Machine-learning estimates, not calculations

Crystal; Theory; Remark; Work of separation [J/m²]
Fm-3m Th(111) on P63/mmc WB2(0001); surrogate r²SCAN+rVV10; -; 3.84
I41/amd Sn(100) on P63/mmc Pt2B(0001); surrogate r²SCAN+rVV10; -; 2.71
Fm-3m YH2(110) on Pna21 ZnGeN2(010); surrogate r²SCAN+rVV10; this method failed a lab check: work of separation; 2.09
trigonal TiSe2(0001)/cubic Mo3Ga(111) stack; surrogate r²SCAN+rVV10; -; 2.19
hexagonal Sc2O2S(0001)/tetragonal Ba2ZnN2(001) stack; surrogate r²SCAN+rVV10; -; 0.69
tetragonal TiAlN2(001) [rock salt (100)]/tetragonal NiSi3P4(102) stack; surrogate r²SCAN+rVV10; this method failed a lab check: work of separation; 1.94
hexagonal GaN(10-10)/orthorhombic Bi2SiO5(110) stack; surrogate r²SCAN+rVV10; -; 1.65
orthorhombic Co2Si(100)/hexagonal ZrTe(11-20) stack; surrogate r²SCAN+rVV10; -; 3.48
P63/mmc C(0001) on P63/mmc GaSe(0001); surrogate r²SCAN+rVV10; this method failed a lab check: work of separation; 0.3
orthorhombic Mo2C(010)/hexagonal Ti2GaC(0001) stack; surrogate r²SCAN+rVV10; -; 4.8
cubic Co2MnAl(111)/hexagonal Hf5Si3(0001) stack; surrogate r²SCAN+rVV10; -; 4.33
Re(0001)/Li2O(110) interface; surrogate r²SCAN+rVV10; this method failed a lab check: a work of adhesion's change between two substrates; 1.43
hexagonal YCu5(11-21)/tetragonal IrO2(100) stack; surrogate r²SCAN+rVV10; -; 3.52
cubic ScPt(111)/hexagonal Pm(0001) stack; surrogate r²SCAN+rVV10; -; 2.79
tetragonal NbIr(110)/orthorhombic BaTiO3(010) stack; surrogate r²SCAN+rVV10; this method failed a lab check: work of separation; 1.87
Pbcn AlTaO4(001) on I41/a SrZnF4(101); surrogate r²SCAN+rVV10; -; 1.21
rhombohedral SrCN2(01-12)/orthorhombic CoAsS(120) stack; surrogate r²SCAN+rVV10; -; 0.61
hexagonal NbSe2(0001)/orthorhombic BiTi8O7(010) stack; surrogate r²SCAN+rVV10; -; 1.33
Pd(001) on ZrSi(210) (FeB structure); surrogate r²SCAN+rVV10; this method has passed no lab check, and failed one on pairs that react; 4.41
hexagonal Os(10-10)/orthorhombic YF3(010) stack; surrogate r²SCAN+rVV10; this method failed a lab check: work of separation; 0.47
cubic ThSe(100)/orthorhombic Sr2Ge(001) stack; surrogate r²SCAN+rVV10; this method failed a lab check: work of separation; 0.76
P-4m2 InGaSb2(001) [zincblende (100)] on Fm-3m CsF(100); surrogate r²SCAN+rVV10; -; 0.35
I4/mcm Cr5B3(001) on Pm-3m VIr3(100); surrogate r²SCAN+rVV10; -; 7.18
orthorhombic Pd3S(001)/cubic RbI(100) stack; surrogate r²SCAN+rVV10; this method failed a lab check: work of separation; 0.75
cubic Ni3Si(110)/cubic MgRh2O4(110) stack; surrogate r²SCAN+rVV10; this method failed a lab check: work of separation; 3.74
orthorhombic Ir3Si4(100)/orthorhombic PdGe(011) stack; surrogate r²SCAN+rVV10; -; 3.08
cubic LuIr2(100)/orthorhombic LaAsTe(001) stack; surrogate r²SCAN+rVV10; this method failed a lab check: work of separation; 1.98
Im-3m Na(110) on P4132 Ta3Al2C(100); surrogate r²SCAN+rVV10; -; 1.51
Fm-3m Rh(111) on Fm-3m ErSb(100); surrogate r²SCAN+rVV10; -; 2.87
orthorhombic Cr3C(001)/tetragonal NbP(103) stack; surrogate r²SCAN+rVV10; -; 4.79
orthorhombic Pd2B(110)/trigonal Ge2As2Te5(0001) stack; surrogate r²SCAN+rVV10; this method failed a lab check: work of separation; 1.2
cubic TiRu(100)/cubic InTe(100) stack; surrogate r²SCAN+rVV10; -; 2.82